Estimated by a model fitted to DFT

{"compound": "tetragonal AuI(001) covered by hexagonal C(0001)", "method": "ML-r2SCAN+rVV10", "remark": "this method failed a lab check: work of separation", "W_sep [J/m²]": 0.27}
{"compound": "cubic CuI(100) covered by tetragonal Cu2CdSiTe4(001)", "method": "ML-r2SCAN+rVV10", "W_sep [J/m²]": 0.78}
{"compound": "hexagonal Ti2GaC(0001) covered by orthorhombic CaTi2O4(021)", "method": "ML-r2SCAN+rVV10", "W_sep [J/m²]": 3.47}
{"compound": "tetragonal Ba2Nb5O9(001) covered by Td-WTe2(001)", "method": "ML-r2SCAN+rVV10", "W_sep [J/m²]": 0.91}